Estimates for ideal, clean interfaces

formula & method & remark & result \\
\hline
Cd(0001) on LaAlO3(10−10) (rhombohedral perovskite structure) & surrogate r2SCAN+rVV10 & this method failed a lab check: a work of adhesion's change between two substrates & reversible work per unit area to separate the interface into two free surfaces 0.51 J/m^2 \\
Au(001) on Sn-ended Zr2SnC(0001) (211 MAX structure) & surrogate r2SCAN+rVV10 & this method has passed no lab check, and failed one on pairs that react & reversible work per unit area to separate the interface into two free surfaces 2.35 J/m^2 \\
I4/mmm TiAl3(112) on P21/c MoO2(10-1) & surrogate r2SCAN+rVV10 & - & work per unit area to separate the interface into two free surfaces 2.77 J/m^2 \\
orthorhombic Co₂Si(101) on top of trigonal CaMg₂Sb₂(0001) & surrogate r2SCAN+rVV10 & this method failed a lab check: work of separation & work per unit area to separate the interface into two free surfaces 1.91 J/m^2 \\